Note: every value here is a machine-learned estimate of the named method's result; none was calculated or measured. Some random noise has been added.

Next is 1L WS2 containing the beryllium-on-W substitution and one hafnium atom adsorbed on the sheet as nearest neighbours, where ML-estimated HSE puts the neutral-state binding energy at about 5.4 eV.
The value we adopt for the ML-estimated r2SCAN+rVV10 relaxed work of separation (impurity left on the energetically preferred surface) of Pd(111) bonded to RuO2(100) with carbon at an areal density of 14.4 nm^-2 in between (remark: this method has passed no lab check, and failed one on pairs that react) is about 2.2 J m⁻².
Question: For substitutional selenium at the buried interface of V (bcc)-covered Si(110) (remark: an idealized interface), what is the segregation energy per atom (most stable interface position minus a position inside the semiconductor) in ML-estimated r²SCAN? Answer: about -2.0 eV.
Entry for the Cr(110)-on-KCl(110) interface carrying boron at a dose of 9.1e14 cm^-2 (remark: this method failed a lab check: a work of adhesion's change between two substrates): ML-estimated r2SCAN+rVV10 relaxed work of separation (cost per unit area of detaching the film, with the impurity on the more favourable face) = 0.5 J m⁻².
Turning to a Cu–Nb defect pair (Cu_i–Nb_i) in c-BN, the ML-estimated HSE binding energy (positive if they attract) (between neutral defects) amounts to 2.03 eV.
For the relaxed separation energy per unit area of the Cd(0001)/Ti2N(110) boundary decorated with 3.6e14 chlorine atoms per square centimetre (remark: not checked against measurements), ML-estimated r²SCAN yields 0.73 J m⁻².
The ML-estimated HSE prediction for the binding energy of the complex for neutral defects (energy released on pairing) of substitutional Pt on the B site neighboring a vacancy on the B sublattice in BN (F-43m) is 3.3 eV.
ML-estimated r²SCAN | the Cu3Au(111)/CaF2(111) interface with 1.3e15 hydrogen atoms per square centimetre (remark: not checked against measurements) | relaxed work of separation (cost per unit area of detaching the film, with the impurity on the more favourable face) | 0.1 J m⁻²
Within the ML-estimated r2SCAN+rVV10 approximation, the work of separation for the Ta(110)/tetragonal zirconia-type HfO2(101) junction incorporating an amount of hydrogen equivalent to 1 ML (remark: this method failed a lab check: a work of adhesion's change between two substrates) takes the value about 0.8 J m⁻².
ML-estimated r²SCAN puts the segregation energy per atom (most stable interface position minus a position inside the semiconductor) for a-Hf0.7Al0.3O1.59N0.18 on SiGe(001) with the bismuth-on-Si substitution at the interface (remark: an idealized interface; a learned potential made the glass) at about -0.60 eV.
As for a film of TiN(001) on TiO2-terminated SrTiO3(001) with 0.31 ML of phosphorus at the interface (remark: not checked against measurements), the relaxed film-substrate work of separation with ML-estimated r²SCAN comes out at 0.23 J m⁻².
Going by ML-estimated HSE, the total binding energy for the vacancy-dopant cluster CPV in diamond-cubic Ge (Fd-3m) (remark: all defects neutral) should be about 1.57 eV.
For the Pt(111)/corundum-type In2O3(11-20) interface after the addition of titanium at a coverage of 3/4 ML (remark: this method failed a lab check: a work of adhesion's change between two substrates), the ML-estimated r2SCAN+rVV10 relaxed separation work is about 4.46 J m⁻².
ML-estimated HSE predicts the stepwise interstitial binding energy for the defect in diamond-cubic Ge (Fd3̄m) made by adding the cobalt interstitial to the N2V complex (remark: all defects neutral) to be 2.1 eV.
